Neural-network predictions for materials that may not exist (not calculations):

Al0.875Ga0.125As0.5Sb0.5/In0.125Al0.875As0.125Sb0.875 heterostructure, (001) orientation, at the in-plane lattice constant of InAs
functional: ML-HSE06 + spin-orbit coupling
remark: this method failed a lab check
electron barrier from the first layer into the second: 0.29 eV

GaAs0.4375Sb0.5625/InP heterostructure, (001) orientation, at the in-plane lattice constant of Si0.25Ge0.75
functional: ML-HSE06 + spin-orbit coupling
remark: this method failed a lab check
electron barrier from the first layer into the second: -0.32 eV

InAs/GaAs0.25Sb0.75 on In0.1875Ga0.8125As(001)
functional: ML-HSE06 + spin-orbit coupling
remark: this method failed a lab check
electron barrier from the first layer into the second: 0.86 eV

In0.5625Al0.4375As/Zn0.625Cd0.375Se on InP(110)
functional: ML-HSE06 + spin-orbit coupling
remark: this method failed a lab check
electron barrier from the first layer into the second: -0.25 eV

ZnSe/Al0.1875Ga0.8125Sb heterostructure, (110) orientation, at the in-plane lattice constant of Al0.125Ga0.875Sb
functional: ML-HSE06 + spin-orbit coupling
remark: this method failed a lab check
electron barrier from the first layer into the second: 0.78 eV

In0.5Ga0.5As/In0.6875Al0.3125As0.625P0.375 heterostructure, (001) orientation, at the in-plane lattice constant of GaAs
functional: ML-HSE06 + spin-orbit coupling
remark: this method failed a lab check
electron barrier from the first layer into the second: 0.37 eV

GaAs0.5Sb0.5/In0.8125Al0.1875P heterostructure, (001) orientation, at the in-plane lattice constant of GaAs0.25Sb0.75
functional: ML-HSE06 + spin-orbit coupling
remark: this method failed a lab check
electron barrier from the first layer into the second: 0.17 eV

In0.375Ga0.625As/Zn0.5Cd0.5Se0.375Te0.625 heterostructure, (001) orientation, at the in-plane lattice constant of InAs
functional: ML-HSE06 + spin-orbit coupling
remark: this method failed a lab check
electron barrier from the first layer into the second: 0.77 eV

Si0.15625Ge0.84375/Si0.9375Ge0.0625 heterostructure, (001) orientation, at the in-plane lattice constant of Si0.75Ge0.25
functional: ML-HSE06 + spin-orbit coupling
remark: this method failed a lab check
electron barrier from the first layer into the second: -0.43 eV

Au/Si0.78125Ge0.125Sn0.09375 on Si0.25Ge0.75(001)
functional: ML-HSE06 + spin-orbit coupling
remark: this method failed a lab check
electron barrier from the first layer into the second: -0.09 eV

In0.625Al0.375As/In0.125Al0.3125Ga0.5625As on GaAs(001)
functional: ML-HSE06 + spin-orbit coupling
remark: this method failed a lab check
electron barrier from the first layer into the second: 0.23 eV

GaAs0.625Sb0.375/ZnSe on GaAs(001)
functional: ML-HSE06 + spin-orbit coupling
remark: this method failed a lab check
electron barrier from the first layer into the second: -0.01 eV

In0.0625Al0.125Ga0.8125As0.3125P0.6875/AlP heterostructure, (110) orientation, at the in-plane lattice constant of GaAs
functional: ML-HSE06 + spin-orbit coupling
remark: this method failed a lab check
electron barrier from the first layer into the second: -0.42 eV

GaAs0.0625P0.375Sb0.5625/InP heterostructure, (001) orientation, at the in-plane lattice constant of InP
functional: ML-HSE06 + spin-orbit coupling
remark: this method failed a lab check
electron barrier from the first layer into the second: -0.36 eV

CdTe/Cd0.125Mg0.875Te heterostructure, (001) orientation, at the in-plane lattice constant of Zn0.125Cd0.875Te
functional: ML-HSE06 + spin-orbit coupling
remark: this method failed a lab check
electron barrier from the first layer into the second: 0.84 eV

In0.25Ga0.75As0.6875Sb0.3125/In0.5625Ga0.4375As0.875P0.125 heterostructure, (001) orientation, at the in-plane lattice constant of In0.625Al0.375As
functional: ML-HSE06 + spin-orbit coupling
remark: this method failed a lab check
electron barrier from the first layer into the second: -0.15 eV

Al0.0625Ga0.9375Sb/In0.25Ga0.75Sb heterostructure, (110) orientation, at the in-plane lattice constant of InAs
functional: ML-HSE06 + spin-orbit coupling
remark: this method failed a lab check
electron barrier from the first layer into the second: -0.10 eV

Si0.71875Ge0.21875Sn0.0625/Si0.40625Ge0.59375 heterostructure, (001) orientation, at the in-plane lattice constant of AlAs0.8125Sb0.1875
functional: ML-HSE06 + spin-orbit coupling
remark: this method failed a lab check
electron barrier from the first layer into the second: 0.19 eV

Hg0.375Cd0.625S0.3125Se0.6875/In0.5Al0.5As0.75Sb0.25 heterostructure, (001) orientation, at the in-plane lattice constant of In0.875Al0.125As
functional: ML-HSE06 + spin-orbit coupling
remark: this method failed a lab check
electron barrier from the first layer into the second: 0.86 eV

CdS0.8125Se0.1875/In0.5Al0.5As heterostructure, (001) orientation, at the in-plane lattice constant of Zn0.25Cd0.75Se
functional: ML-HSE06 + spin-orbit coupling
remark: this method failed a lab check
electron barrier from the first layer into the second: 0.45 eV

In0.625Ga0.375As/In0.25Al0.75As0.875Sb0.125 heterostructure, (001) orientation, at the in-plane lattice constant of InP
functional: ML-HSE06 + spin-orbit coupling
remark: this method failed a lab check
electron barrier from the first layer into the second: 0.91 eV

ZnSe0.6875Te0.3125/In0.1875Al0.5625Ga0.25As on Ge(110)
functional: ML-HSE06 + spin-orbit coupling
remark: this method failed a lab check
electron barrier from the first layer into the second: 0.07 eV

In0.375Ga0.625As/MgSe0.75Te0.25 on In0.045Ga0.955As(001)
functional: ML-HSE06 + spin-orbit coupling
remark: this method failed a lab check
electron barrier from the first layer into the second: 0.74 eV

In0.1875Al0.125Ga0.6875As/In0.1875Al0.3125Ga0.5As0.875Sb0.125 heterostructure, (001) orientation, at the in-plane lattice constant of GaAs
functional: ML-HSE06 + spin-orbit coupling
remark: this method failed a lab check
electron barrier from the first layer into the second: 0.20 eV